Estimates, from a fitted model

Columns: ML-estimated ε_0; ML-estimated band gap energy [electronvolts]
CaGe2(BO4)2, 8.0 5.56
Ba3Co0.2Mn0.8Nb2O9, 42.6 2.38
Pm2Te3, 22.5 0.92
Zr3Sr3CrO12, 22.3 2.69
ScMn2IO6, 15.9 2.82
Sr2FeIO3, 13.0 2.00
BaB0.2Al1.8As2O7, 7.2 4.53
Cd0.06Mg0.94O, 11.2 6.47
RhBr3, 6.4 1.50
Hf3TiO8, 26.1 3.71
Rb5Pt2Br9, 5.1 1.94
Cs5B6Br3O19, 5.8 4.47
LuInO3, 11.9 3.65
LiTa0.999Nb0.001O3, 44.9 4.57
CdCrO6Sr2, 16.2 1.84
Tm4W3Se6S6, 15.8 0.83
Al0.49Sc0.51N, 20.2 3.61
Se7Ti2Dy2, 31.5 0.29
triclinic Sr2Au2O5 (No. 2), 10.4 2.15
CsP3O8, 5.7 7.58
InGaSnO4, 17.9 2.88
RbLi3PbO4 (P-1), 10.2 2.67
CaHfSi2O7, 9.5 7.06
LaPS4, 10.8 3.56
cubic SrHf0.4Ti0.6O3 (No. 221), 101 3.36
CrF6, 4.62 3.07
Ba2ErTaTe6, 23.3 0.41
Pb4ErB3O10, 25.3 3.43
CeCrBrO4, 11.0 1.83
Li2.95Na0.05SbO4, 11.2 4.75
Ce0.018TbNb0.9Ba2Cl0.1O6.04, 40.6 3.65
VCoO4, 9.9 1.60